Estimates for ideal, clean interfaces

Task: estimate the estimated r2SCAN+rVV10 result for tetragonal Ta5Si3 (110) covered by orthorhombic Cu2GeTe3 (121).
Answer: work of separation 3.1 J/m²

Task: estimate the estimated r2SCAN+rVV10 result for emplectite BiCuS2 (001) covered by fcc Al (100) (remark: this method failed a lab check: work of separation).
Answer: work of separation 1.04 J/m²

Task: estimate the estimated r2SCAN+rVV10 result for C49 ZrSi2 (001) covered by fcc Ag (100).
Answer: work of separation 2.08 J/m²

Q: What does estimated r2SCAN+rVV10 give for perovskite LaRhO3 (001) covered by cubic SrHg (100) (remark: this method failed a lab check: work of separation)?
A: The work of separation is 2.96 J/m².

Q: What does estimated r2SCAN+rVV10 give for hexagonal PtSb (10-10) covered by cubic CoAl (110)?
A: The work of separation is 2.52 J/m².

Q: What does estimated r2SCAN+rVV10 give for Fm-3m Ir(110) on P6222 NbGe2(10-11)?
A: The work of separation is 4.61 J/m².

Q: What does estimated r2SCAN+rVV10 give for a film of Ru (0001) on Ti-ended Ti2GaC (0001) (remark: this method has passed no lab check, and failed one on pairs that react)?
A: The work of separation is 5.63 J/m².

Q: What does estimated r2SCAN+rVV10 give for fcc Th (111) covered by fcc Au (111)?
A: The work of separation is 3.37 J/m².

Task: estimate the estimated r2SCAN+rVV10 result for rhombohedral KSmS2 (10-11) covered by cubic AgCl (100).
Answer: work of separation 0.67 J/m²

Task: estimate the estimated r2SCAN+rVV10 result for Fm-3m Cu(110) on P21/m Nb2Se3(10-1).
Answer: work of separation 1.42 J/m²

Q: What does estimated r2SCAN+rVV10 give for L12 NbIr3 (111) covered by fcc Pt (100)?
A: The work of separation is 5.04 J/m².

Q: What does estimated r2SCAN+rVV10 give for a film of Ca (001) on SrHfO3 (001) (remark: this method failed a lab check: a work of adhesion's change between two substrates)?
A: The work of separation is 1.16 J/m².

Task: estimate the estimated r2SCAN+rVV10 result for orthorhombic TlI (001) covered by hexagonal WSe2 (0001).
Answer: work of separation 0.29 J/m²

Q: What does estimated r2SCAN+rVV10 give for cubic CuI (110) covered by C49 ZrSi2 (021) (remark: this method failed a lab check: work of separation)?
A: The work of separation is 0.8 J/m².

Task: estimate the estimated r2SCAN+rVV10 result for orthorhombic Ge2ON2 (010) covered by α-Ti3AlC2 (0001) (remark: this method failed a lab check: work of separation).
Answer: work of separation 4.88 J/m²

Q: What does estimated r2SCAN+rVV10 give for a film of Ce (001) on B-ended AlB2 (0001) (remark: this method has passed no lab check, and failed one on pairs that react)?
A: The work of separation is 3.86 J/m².

Q: What does estimated r2SCAN+rVV10 give for Fm-3m TiN(100) on P4/nmm BaHI(001) (remark: this method failed a lab check: work of separation)?
A: The work of separation is 0.32 J/m².

Q: What does estimated r2SCAN+rVV10 give for C15 HfMo2 (100) covered by tetragonal NbAs (001)?
A: The work of separation is 5.01 J/m².

Q: What does estimated r2SCAN+rVV10 give for a film of Li (110) on tetragonal zirconia-type HfO2 (001) (remark: this method failed a lab check: a work of adhesion's change between two substrates)?
A: The work of separation is 1.41 J/m².

Task: estimate the estimated r2SCAN+rVV10 result for C49 ZrSi2 (001) covered by orthorhombic Pd3S (111).
Answer: work of separation 3.69 J/m²

Task: estimate the estimated r2SCAN+rVV10 result for cubic GaP (110) covered by orthorhombic SrSnO3 (010).
Answer: work of separation 1.17 J/m²

Task: estimate the estimated r2SCAN+rVV10 result for orthorhombic Ta3N5 (001) covered by delafossite PtCoO2 (0001) (remark: this method failed a lab check: work of separation).
Answer: work of separation 3.52 J/m²

Task: estimate the estimated r2SCAN+rVV10 result for monoclinic Ni3Sn4 (20-1) covered by trigonal ZrTe2 (0001).
Answer: work of separation 0.72 J/m²

Task: estimate the estimated r2SCAN+rVV10 result for rhombohedral GaBO3 (10-14) covered by cubic BaTe (100).
Answer: work of separation 0.51 J/m²

Q: What does estimated r2SCAN+rVV10 give for fcc Ag (100) covered by orthorhombic RuB2 (110)?
A: The work of separation is 2.55 J/m².

Q: What does estimated r2SCAN+rVV10 give for Pnnm CrB4(100) on Pm-3m TiRu(110)?
A: The work of separation is 5.49 J/m².

Q: What does estimated r2SCAN+rVV10 give for P4/mmm FePt(001) on Pbcm CaNb2O4(100) (remark: this method failed a lab check: work of separation)?
A: The work of separation is 1.59 J/m².

Task: estimate the estimated r2SCAN+rVV10 result for bcc V (110) covered by antiperovskite Ti3AlN (100).
Answer: work of separation 3.97 J/m²

Q: What does estimated r2SCAN+rVV10 give for R-3 BaSnF6(11-20) on P-3m1 Tm2O2S(0001)?
A: The work of separation is 0.78 J/m².

Q: What does estimated r2SCAN+rVV10 give for cubic LaPd3 (100) covered by hexagonal TiSe (10-10)?
A: The work of separation is 2.1 J/m².

Task: estimate the estimated r2SCAN+rVV10 result for orthorhombic Sn2S3 (101) covered by cubic Si (110).
Answer: work of separation 0.8 J/m²

Q: What does estimated r2SCAN+rVV10 give for cubic HfPdSn (100) covered by CsCl-type YbIn (110) (remark: this method failed a lab check: work of separation)?
A: The work of separation is 2.16 J/m².